Within ML-DFT (r2SCAN), the neutral F vacancy in strontium palladium fluoride Sr<sub>2</sub>PdF<sub>6</sub> (space group #64) (F-rich) is found to have a defect formation energy of 4.44 eV.
Within ML-DFT (r2SCAN), a (021) slab of Zr<sub>5</sub>Ge<sub>2</sub>Sb<sub>2</sub> (space group #63) is found to have a surface energy σ of 1.33 J/m2.
Within ML-DFT (r2SCAN), TbAg2TlAs2 (space group P63/mmc, #194) (remark: 4f levels left out) is found to have a predicted VBM–CBM gap of 0.00 eV.
Within ML-DFT-LDA, the hafnium tantalum gallium nitride Hf<sub>3</sub>Ta<sub>2</sub>Ga<sub>2</sub>N<sub>5</sub> (space group #71) is found to have a predicted VBM–CBM gap of 0.00 eV.